Estimates from a network trained on simulations for materials that may not exist:

Calculations on the MgIr2–AlGaN2(000-1) interface with ML-r²SCAN yield an interface energy E_int of 1.6 J/m2.

Calculations on Sc3Cu5Si2 (#38) with ML-r²SCAN yield a plasma frequency of 3.3 eV.

With ML-r2SCAN+rVV10 with HSE06 band edges, we obtain for P-3m1 La2O3(01-11) on P42/mnm SnO2(100) an Ev(La2O3) - Ev(SnO2) of 1.4 eV.

Calculations on amorphous Co58P28B14 with ML-r²SCAN (remark: a learned potential made the glass) yield a density (d) of 7.1 g/cm³.

Calculations on a-(ZnO)0.765(In2O3)0.235 with ML-r2SCAN+rVV10 (remark: a learned potential made the glass) yield an energy of formation of -1.6 eV/atom.

Calculations on a-Si0.43Al0.38Ta0.19O1.27N0.423 with ML-r²SCAN (remark: a learned potential made the glass) yield a predicted E_gap (incl. tail states) of 2.8 eV.

With ML-r2SCAN+rVV10 with HSE06 band edges, we obtain for I4/mmm Pt2Si(112) on R-3c MgCO3(10-14) (remark: this method failed a lab check) a Schottky barrier to the conduction band of 3.2 eV.

With ML-r2SCAN+rVV10, we obtain for P4/nmm PaAs2(001) on R-3c AlF3(01-12) (remark: this method failed a lab check) a work of interfacial separation of 0.4 J/m2.

With ML-r2SCAN+rVV10 with HSE06 band edges, we obtain for rutile IrO2(110) deposited on trigonal CaMg2Bi2(0001) (remark: this method failed a lab check) a Schottky barrier to the conduction band of 0.9 eV.

Calculations on Si0.8125Ge0.125Sn0.0625/Si0.8125Ge0.0625Sn0.125 on Si0.25Ge0.75(001) with ML-HSE06 + SOC (remark: this method failed a lab check) yield an Ec(Si0.8125Ge0.0625Sn0.125) - Ec(Si0.8125Ge0.125Sn0.0625) of 0.1 eV.

With ML-r2SCAN+rVV10, we obtain for GeSbSe4 (#6) a K0 of 28 GPa.

With ML-r2SCAN+rVV10, we obtain for a (-111)-oriented TlNdGe2S7 surface (#1) (from the bulk band edges) (remark: 4f levels left out) an E_vac − E_VBM of 6.3 eV.

Calculations on Rb6Ta3Ni3Zn4As10 (#115) with ML-r2SCAN+rVV10 yield a predicted band-gap energy of 0.0 eV.

With ML-r2SCAN+rVV10, we obtain for a (10-14)-oriented MnGe2S4 surface (#166) a γ_surf of 0.4 J/m2.

With ML-r²SCAN, we obtain for a (10-11)-oriented CsZr2N3 surface (#194) an E_vac − E_VBM of 2.6 eV.

Calculations on the (110) surface of BaSr11Al4O16F4 (P422) with ML-r²SCAN yield an E_vac − E_VBM of 4.2 eV.

With ML-r2SCAN+rVV10, we obtain for D0a TaNi3(010) on top of cubic Rb2O(110) (remark: this method failed a lab check) a work of interfacial separation of 2.0 J/m2.

With ML-DD-RSH-CAM, we obtain for K_Ba in Ba2HfO4 (#139) (remark: further charges may be stable) a (0/+1) defect level above the top of the valence band of 1.3 eV.

With ML-r2SCAN with HSE06's shift, we obtain for amorphous P39Al35Se26 oxide (remark: a learned potential made the glass; this method failed a lab check) a predicted Tauc band gap of 5.1 eV.

Calculations on C4H10CoKN2O7 (P2/c) (at 300 K) with ML-r2SCAN+U yield a phonon thermal conductivity of the isotopically pure crystal of 1.0 W/mK.

Calculations on the La2Ni3–diamond(110) interface with ML-r²SCAN yield an interface energy E_int of 3.4 J/m2.

With ML-HSE06 + SOC, we obtain for the Hg0.3125Zn0.5625Cd0.125S–Al0.1875Ga0.8125Sb heterointerface on a (001) InAs substrate (remark: this method failed a lab check) an Ec(Al0.1875Ga0.8125Sb) - Ec(Hg0.3125Zn0.5625Cd0.125S) of 0.9 eV.

Calculations on SrSe4Br6 (#2) with ML-r2SCAN+rVV10 yield a CBM effective mass of 1.3 m_e.

Calculations on Sm2NbTlIr2 (#194) with ML-r²SCAN yield a plasma frequency of 2.9 eV.